According to ML-r2SCAN meta-GGA, RuSc deposited on a-ZrO2 (remark: a learned potential made the glass) has an unrelaxed work of separation of 4.21 J/m².
At the ML-r2SCAN+rVV10 level, the Bi1 O6 Y3(001) surface in Cmc21, orthorhombic shows an ionization potential of 4.69 eV.
According to ML-r2SCAN+rVV10 with HSE06 band edges, Lu(0001) deposited on InI(001) (remark: this method failed a lab check) has an n-SBH of 0.46 eV.
At the ML-r2SCAN+rVV10 with HSE06 band edges level, monolayer arsenene on Bi(01-12) (remark: this method failed a lab check) shows an n-SBH of 0.70 eV.
According to ML-HSE06 + SOC, the AlSb/In0.5625Al0.4375Sb heterojunction, pseudomorphic on In0.5Ga0.5P0.5Sb0.5(001) (remark: this method failed a lab check) has a conduction band lineup (Al0.4375In0.5625Sb measured from AlSb) of -0.11 eV.
According to ML-r2SCAN+rVV10, the Cs1 Hf1 N4 Re1(110) surface in Pna21, orthorhombic has an ionization potential of 4.50 eV.
At the ML-r2SCAN+rVV10 and PBEsol+U level, Be2ZnHgSe3S3 in P-1 shows a static dielectric constant ε0 of 11.7.
At the ML-r2SCAN meta-GGA level, non-crystalline Si18.5Al16Sc1.8O63.7 (remark: a learned potential made the glass) shows an estimated electronic gap counting tail states of 4.42 eV.
At the ML-HSE06 + SOC level, the Ga0.3125Al0.6875P/GaP0.875As0.125 heterojunction, pseudomorphic on GaAs(001) (remark: this method failed a lab check) shows a conduction band lineup (GaAs0.125P0.875 measured from Al0.6875Ga0.3125P) of 0.25 eV.
According to ML-r2SCAN meta-GGA, the (10-10) surface of Ni2Al in P63/mmc has a work function of 4.66 eV.
According to ML-r2SCAN meta-GGA, Al1 Ca1 La1 O6 Si1 in P21, monoclinic has a hole effective mass of 2.23 m_0.
At the ML-GGA-PBEsol level, the (-111) surface of Ca2CdIn4As4 in P1 shows a surface energy σ of 0.57 J/m².
According to ML-r2SCAN and HSE06, monazite cerium phosphate has a static dielectric constant ε0 of 12.8.
At the ML-r2SCAN meta-GGA level, MgV3Ni3PO14 in C2/c shows an average linear thermal expansion coefficient at room temperature of 6.9 ppm/K.
According to ML-r2SCAN meta-GGA, O8 P2 Sr1 Te1 in R-3, rhombohedral has an ε∞ (r2SCAN) of 3.46.
According to ML-r2SCAN meta-GGA, Ba1 Ca1 F6 Pb1 in P-31c, trigonal (at T = 300 K) has a phonon thermal conductivity of the isotopically pure crystal of 1.13 W/(m K).